Estimated by a model fitted to DFT

Formula, Symmetry, Case, Method, Remark, Result
monoclinic HfO2, P21/c, first-neighbour pair formed by the Mn_Hf substitutional defect and the Ag-on-Hf substitution, ML-estimated HSE06, shallow levels aren't counted, transition level above valence band (0/-1) 1.18 eV
zinc-blende AlAs, -, nearest-neighbor pair of an aluminum vacancy and molybdenum at an aluminum site, ML-HSE06, -, binding energy (positive if they attract) (Mo_Al(+1) + v_Al(-1) → Mo_Al–v_Al(0)) 1.04 eV
β-Si3N4, -, C on Si's site next to Nb on Si's site, estimated HSE06, -, binding energy with the Fermi level at the valence band's top 0.26 eV
ZrO2, -, "Sr_int in charge state +2, tetragonal", ML-predicted HSE06, -, rate-limiting migration barrier 2 eV
4H-carborundum, -, complex formed by a vanadium atom occupying a silicon lattice site and interstitial manganese, estimated HSE06, -, "association energy ((vanadium_Si-Mnᵢ)⁺² from vanadium_Si⁰ + Mnᵢ⁺², energy released on pairing) 1.23 eV"
rutile (TiO2), -, H_i defect directly beside the Cl_O substitutional defect, ML-predicted HSE06, shallow levels aren't counted, location of ε(+2/+1) above the valence band edge 3.27 eV
rutile GeO2, -, Sc on Ge's site next to interstitial Cl, ML-estimated HSE06, shallow levels aren't counted, E(+1/0) − E_VBM 0.68 eV
beta-Ga2O3, -, In on Ga's site next to Si on O's site, surrogate HSE06, -, binding energy (positive if they attract) (In_Ga(0) + Si_O(+2) → In_Ga–Si_O(+2)) 0.13 eV
wurtzite ZnO, -, Mo on the Zn sublattice adjacent to Mg substituting for Zn, ML-HSE06, -, complex binding energy for total charge +3 -0.1 eV
Si-I, -, substitutional Sc on the Si sublattice beside Au at a Si site, ML-predicted HSE06, -, binding energy for all-neutral constituents 1.75 eV
zinc-blende ZnS, -, "nearest-neighbor pair of an extra, interstitial nitrogen atom and nitrogen at a sulfur site", ML-HSE06, -, stabilization energy of the pair in N_S(0) + N_i(+2) → N_S–N_i(+2) 2.56 eV
C, Fd-3m, "vacancy-mediated As diffusion, diamond-cubic, on C's site, paired with a vacancy of C, charge -2", ML-r2SCAN, -, migration barrier 7.63 eV
"hafnon, HfSiO4", -, S on the O site next to a Sr_Si substitution, ML-predicted HSE06, -, binding energy (positive if they attract) (S_O(0) + Sr_Si(0) → S_O–Sr_Si(0)) 2.96 eV
zinc-blende GaSb, F-43m, F on Sb's site next to Si on Ga's site, ML-estimated HSE06, shallow levels aren't counted, +1/-1 charge-state transition energy above the VBM 0.42 eV
ZrSiO4, I41/amd, C in place of one Zr atom next to Lu in place of one Zr atom, ML-HSE06, shallow levels aren't counted, (-1/-3) level measured from the valence band maximum 5 eV
wurtzite GaN, -, nearest-neighbor pair of an O interstitial and a Sc atom occupying a Ga site, ML-HSE06, shallow levels aren't counted, ε(0/-2) − E_V 2.49 eV
zinc-blende GaAs, F-43m, Mo substituting for Ga and the La-on-Ga substitution side by side, estimated HSE06, -, binding energy with pair and constituents neutral 0.13 eV
Ge, Fd-3m, "Hf on interstitial sites carrying total charge +1, diamond-cubic", ML-r2SCAN, -, long-range migration barrier 2 eV
theta-Al2O3, -, defect pair of an interstitial vanadium atom and Ti on the Al site, surrogate DFT-HSE06, -, "Eb (Ti_Al^{-} + vanadium_i^{0} -> (Ti_Al–vanadium_i)^{-}, energy released on pairing) 1.02 eV"
bixbyite In2O3, -, C on the In sublattice directly beside Al occupying one In site, ML-estimated HSE06, shallow levels aren't counted, location of ε(+3/+2) above the valence band edge 0.21 eV
cubic Sc2O3, -, complex of a Cd_Sc substitution and a Co interstitial, ML-HSE06, shallow levels aren't counted, +3/+2 ionization level above the VBM 0.14 eV
w-AlN, -, Te substituting for N with substitutional In on the Al site as its nearest neighbour, estimated HSE06, shallow levels aren't counted, position of the +3/+2 level above the VBM 0.35 eV
alpha-quartz SiO2, P3221, extra Na atom between lattice sites with O at an interstitial site as its nearest neighbour, ML-HSE06, shallow levels aren't counted, +1/0 transition level relative to the CBM (downward) 5.02 eV
bulk 2H-WSe2, -, Si-on-W substitution directly beside one Sb atom in place of a host W atom, ML-predicted HSE06, -, fixed-charge binding energy (q = -1) 0.12 eV